Estimated by a model fitted to DFT

4H-silicon carbide (P6₃mc), nearest-neighbor Cl_C–F_C pair / estimated DFT-HSE06 / binding energy for Cl_C³⁺ + F_C⁺ → (Cl_C–F_C)⁴⁺ (positive means attraction) -0.14 eV
monoclinic HfO2 (P21/c), Ti on Hf's site next to W on Hf's site / ML-estimated DFT-HSE06 (remark: shallow levels aren't counted) / (0/+) donor level below the conduction band 2.24 eV